a film of P63/mmc Hf(0001) on P4/nmm Ba2OTe(001) was studied in ML-r²SCAN+rVV10 with HSE06 band edges (remark: this method failed a lab check), where its electron barrier equals -0.04 eV.

Within ML-r²SCAN+D3, Ga–As–Se glass (13 at.% Ga, 28 at.% As and 59 at.% Se) (remark: a learned potential made the glass) is found to have a predicted gap without tail states of 1.61 eV.

Al1 Bi1 Te3 Y1 in P-3m1 was studied in ML-r2SCAN, where its hole mass equals 0.60 m_e.

Fm-3m Li2Te(110) on an I-42d AgInTe2(110) substrate was studied in ML-r²SCAN+rVV10 with HSE06 band edges, where its valence offset (film less substrate) equals -0.70 eV.